Task: estimate the ML-r²SCAN+rVV10 result for melt-quenched amorphous Ti–Al–Nb–O–N (22.1 at.% Ti, 9 at.% Al, 6.4 at.% Nb, 40 at.% O and 22.5 at.% N) (remark: a learned potential made the glass).
Answer: Young's modulus 155 GPa

Task: estimate the ML-r²SCAN+rVV10 result for melt-quenched amorphous GeSbTe (atomic ratio Ge:Sb:Te = 44:35:21) (remark: a learned potential made the glass).
Answer: Young's modulus 39.5 GPa

Q: What does ML-r2SCAN meta-GGA give for melt-quenched amorphous MoWB (atomic ratio Mo:W:B = 37:8:55) (remark: a learned potential made the glass; the modulus is about 15% above a fully relaxed glass's)?
A: The Young's modulus is 283 GPa.

Q: What does ML-r2SCAN meta-GGA give for amorphous Fe69Si16B15 (remark: a learned potential made the glass; the modulus is about 15% above a fully relaxed glass's)?
A: The Young's modulus is 173 GPa.

Task: estimate the ML-r²SCAN+rVV10 result for melt-quenched amorphous Ta–Y–Zr–Si–O–N (20.7 at.% Ta, 6.9 at.% Y, 3.9 at.% Zr, 1.3 at.% Si, 56.4 at.% O and 10.7 at.% N) (remark: a learned potential made the glass).
Answer: Young's modulus 115 GPa

Task: estimate the ML-r²SCAN+rVV10 result for amorphous Ce51V30Ta19 oxide (remark: a learned potential made the glass).
Answer: Young's modulus 90 GPa

Task: estimate the ML-r²SCAN+rVV10 result for melt-quenched amorphous Zr–La–O–N (20.2 at.% Zr, 19.4 at.% La, 42.3 at.% O and 18.1 at.% N) (remark: a learned potential made the glass).
Answer: Young's modulus 100 GPa

Q: What does ML-r²SCAN+rVV10 give for melt-quenched amorphous La–Ba–Ca–O (31.9 at.% La, 7.6 at.% Ba, 2.5 at.% Ca and 58 at.% O) (remark: a learned potential made the glass)?
A: The Young's modulus is 63 GPa.

Q: What does ML-r2SCAN meta-GGA give for a-FeNiGaB (atomic ratio Fe:Ni:Ga:B = 53:20:6:21) (remark: a learned potential made the glass; the modulus is about 15% above a fully relaxed glass's)?
A: The Young's modulus is 158 GPa.

Q: What does ML-r²SCAN+rVV10 give for amorphous Si75Al17Ta8 oxide (remark: a learned potential made the glass)?
A: The Young's modulus is 69 GPa.

Task: estimate the ML-r²SCAN+rVV10 result for amorphous Al89In11 oxide (remark: a learned potential made the glass).
Answer: Young's modulus 156 GPa

Task: estimate the ML-r²SCAN+rVV10 result for melt-quenched amorphous ZrN (atomic ratio Zr:N = 79:21, mass density 2.592 g cm⁻³) (remark: a learned potential made the glass).
Answer: Young's modulus 123 GPa

Q: What does ML-r²SCAN+rVV10 give for melt-quenched amorphous BN (atomic ratio B:N = 43:57, mass density 2.759 g cm⁻³) (remark: a learned potential made the glass)?
A: The Young's modulus is 336 GPa.

Task: estimate the ML-r²SCAN+rVV10 result for melt-quenched amorphous Si–La–B–O–N (25.7 at.% Si, 9.3 at.% La, 5.2 at.% B, 32.9 at.% O and 26.9 at.% N) (remark: a learned potential made the glass).
Answer: Young's modulus 105 GPa

Task: estimate the ML-r²SCAN+rVV10 result for amorphous Ba57Ga27Ge16 oxide (remark: a learned potential made the glass).
Answer: Young's modulus 49.4 GPa

Q: What does ML-r²SCAN+rVV10 give for amorphous Si70Al15Zn15 oxide (remark: a learned potential made the glass)?
A: The Young's modulus is 69 GPa.

Task: estimate the ML-r²SCAN+rVV10 result for melt-quenched amorphous Te–La–O–N (26.6 at.% Te, 10.3 at.% La, 51.7 at.% O and 11.3 at.% N) (remark: a learned potential made the glass).
Answer: Young's modulus 47.3 GPa

Q: What does ML-r²SCAN+rVV10 give for amorphous Ni55Si42Zr3 oxide (remark: a learned potential made the glass)?
A: The Young's modulus is 82 GPa.

Task: estimate the ML-r²SCAN+rVV10 result for amorphous Hf72Al28 oxynitride with 43% N (remark: a learned potential made the glass).
Answer: Young's modulus 167 GPa

Task: estimate the ML-r²SCAN+rVV10 result for melt-quenched amorphous Zr–Y–Ta–O (26.5 at.% Zr, 5.8 at.% Y, 1.7 at.% Ta and 66 at.% O) (remark: a learned potential made the glass).
Answer: Young's modulus 135 GPa

Task: estimate the ML-r2SCAN meta-GGA result for a-TaAlCoB (atomic ratio Ta:Al:Co:B = 49:14:13:24) (remark: a learned potential made the glass; the modulus is about 15% above a fully relaxed glass's).
Answer: Young's modulus 201 GPa

Q: What does ML-r²SCAN+rVV10 give for amorphous Se64Ga29Ta7 oxide (remark: a learned potential made the glass)?
A: The Young's modulus is 46.4 GPa.

Task: estimate the ML-r²SCAN+rVV10 result for melt-quenched amorphous Si–P–Al–Y–O (12.4 at.% Si, 10.4 at.% P, 5.7 at.% Al, 5 at.% Y and 66.6 at.% O) (remark: a learned potential made the glass).
Answer: Young's modulus 68 GPa

Task: estimate the ML-r2SCAN meta-GGA result for a-CoHfNi (atomic ratio Co:Hf:Ni = 57:29:14) (remark: a learned potential made the glass; the modulus is about 15% above a fully relaxed glass's).
Answer: Young's modulus 132 GPa

Q: What does ML-r²SCAN+rVV10 give for amorphous La47Zr43Si10 oxide (remark: a learned potential made the glass)?
A: The Young's modulus is 99 GPa.

Q: What does ML-r²SCAN+rVV10 give for melt-quenched amorphous ZrTeSe (atomic ratio Zr:Te:Se = 21:33:46) (remark: a learned potential made the glass)?
A: The Young's modulus is 25.8 GPa.

Task: estimate the ML-r²SCAN+rVV10 result for amorphous Al75Te15W10 oxide (remark: a learned potential made the glass).
Answer: Young's modulus 112 GPa

Q: What does ML-r²SCAN+rVV10 give for melt-quenched amorphous AlNH (atomic ratio Al:N:H = 44:24:32, mass density 2.561 g cm⁻³) (remark: a learned potential made the glass)?
A: The Young's modulus is 228 GPa.

Q: What does ML-r²SCAN+rVV10 give for amorphous Al90Zn7Zr3 oxide (remark: a learned potential made the glass)?
A: The Young's modulus is 156 GPa.

Task: estimate the ML-r²SCAN+rVV10 result for melt-quenched amorphous Si–P–O (27.6 at.% Si, 4.9 at.% P and 67.5 at.% O) (remark: a learned potential made the glass).
Answer: Young's modulus 63 GPa

Task: estimate the ML-r²SCAN+rVV10 result for melt-quenched amorphous Si–Y–Zr–O (20.1 at.% Si, 12 at.% Y, 3.2 at.% Zr and 64.7 at.% O) (remark: a learned potential made the glass).
Answer: Young's modulus 88 GPa

Q: What does ML-r²SCAN+rVV10 give for melt-quenched amorphous GeN (atomic ratio Ge:N = 31:69, mass density 2.539 g cm⁻³) (remark: a learned potential made the glass)?
A: The Young's modulus is 141 GPa.